Estimates, from a fitted model

# ML-estimated lattice constant c [Å]; ML-estimated compression modulus [GPa]; ML-estimated heat conductivity [W/(m K)]; ML-estimated Young's modulus [GPa]
Lu0.8Pr0.2VO4 (No. 141), 6.43, 134, 6.6, 136
InSn5 (No. 191), 6.89, 48.2, 34.9, 35.3
LaSi2Fe1.97Ni0.03 (I4/mmm), 11.08, 113, 9.1, 180
CaPt2As2 (No. 139), 10.57, 113, 21.5, 71
TeH8C4I4 (No. 114), 8.00, 9.4, 1.46, 11.7
Rb3Fe2Cl9 (No. 194), 12.55, 17.2, 1.16, 22.5
Hf2SN2 (No. 194), 8.06, 179, 11.2, 229
Lu2Al5Pd3 (P4/mnc), 6.17, 122, 26.0, 164
CeAg3Al7 (R-3c), 12.60, 91, 21.3, 130
CeNb2NiCu (No. 164), 6.84, 114, 7.4, 93
Ni0.3Co0.7O (No. 166), 10.94, 175, 9.8, 186
KLuTe2 (No. 166), 24.77, 31.1, 2.09, 47.2
Sr3DyRu2O9 (No. 194), 13.66, 139, 1.99, 146
KHg0.75Zn0.25As (No. 194), 12.46, 31.4, 1.23, 47.1
Ho12Fe0.8In4.2 (I4/mmm), 9.76, 57, 1.63, 78
Mo6CCl18 (P-62c), 12.94, 20.9, 1.48, 27.9
Cd3GdGa3S9 (No. 185), 11.81, 53, 1.35, 56
Ca0.95Sr0.05FeO3 (No. 186), 8.37, 155, 3.40, 187
Ba0.96Sr0.04SbAu (No. 194), 10.04, 49.9, 1.59, 73
Zn2Cu3(ClO)2 (I4/mmm), 13.03, 48.7, 1.63, 49.4
SmSiO (No. 191), 9.37, 106, 11.0, 162
Sc0.96Mg0.04Pd0.74Bi1.9 (No. 129), 8.96, 79, 11.9, 67
LaPt0.69Si1.31 (No. 109), 12.16, 116, 7.9, 121
AgPrO2 (I41/amd), 16.71, 96, 4.34, 73